Source of all values: a machine-learned model estimating the named method's output, not calculations or measurements. Some random noise has been added.

Within ML-DFT-HSE06, the pairing energy for neutral defects (energy released on pairing) for a tungsten vacancy neighboring an iron-for-tungsten substitution in 2H-WSe₂ comes to about 1.1 eV.
The defect-defect binding energy obtained with ML-DFT-HSE06 for a pair of adjacent defects in 1L-MoSe₂ comprising the B adatom and one vanadium atom adsorbed on the sheet (remark: all defects neutral) is 2.10 eV.
If ML-DFT-HSE06 is used for the complex formed by substitutional cadmium and interstitial vanadium in cubic diamond (C), the resulting binding energy (positive if they attract) (between neutral defects) is 6.04 eV.
For La on Si's site next to interstitial S in ZrSiO4 (I41/amd), the binding energy of the complex (positive = bound) for neutral pair from neutral constituents expected from ML-DFT-HSE06 is about 2.7 eV.
Modelling interstitial Cu next to interstitial Zr in CaF2 (Fm-3m) with ML-DFT-HSE06, one finds that the binding energy of the complex (> 0 is attractive) for neutral pair from neutral constituents is -0.3 eV.
When barium at the titanium position neighboring gallium at the titanium position in anatase titania is treated with ML-DFT-HSE06, the Eb for neutral defects (energy released on pairing) is 0.00 eV.
Here the pair binding energy (neutral pair from neutral constituents, positive = bound) for Ga-site Mg next to Ga-site Ta (Mg_Ga–Ta_Ga) in zinc-blende GaSb is given by ML-DFT-HSE06 as about 1.1 eV.
For Ni on Ti's site next to Si on O's site in anatase TiO2 (I41/amd), the binding energy for neutral defects (energy released on pairing) expected from ML-DFT-HSE06 is 3.5 eV.
Entry for the bismuth–silver complex (Bi(O)–Ag(i)) in rhombohedral LaAlO3: ML-DFT-HSE06 binding energy (positive if they attract) (between neutral defects) = 3.6 eV.
The short answer is that the ML-DFT-HSE06 binding energy (positive if they attract) (between neutral defects) for the Sb_{Te}-Coᵢ complex in ZnTe (zinc telluride) is 1.94 eV.
The ML-DFT-HSE06 result for the association energy (neutral pair from neutral constituents, positive means attraction) of H on O's site next to interstitial Ti in α-Al2O3 (R-3c) is 2.20 eV.
ML-DFT-HSE06 puts the pair binding energy (neutral pair from neutral constituents, positive means attraction) for a vanadium substitutional on germanium paired with a nickel substitutional on germanium in rutile germanium dioxide at 3.4 eV.
System: a vacancy–H defect pair (V_Ti–Hᵢ) in rutile titanium(IV) oxide (P4₂/mnm); functional: ML-DFT-HSE06; association energy (neutral defects, positive = bound): 3.75 eV.
Property: complex binding energy for neutral defects (> 0 is attractive); system: the O-vacancy pair (O_i–V_O) in HfZrO4 (Pc, modeled as an ordered alloy); ML-DFT-HSE06 value: 7.2 eV.
The value we adopt for the ML-DFT-HSE06 Eb (positive means attraction) for neutral pair from neutral constituents of a vacancy of O next to Ag on Hf's site in HfSiO4 (I41/amd) is 6.17 eV.
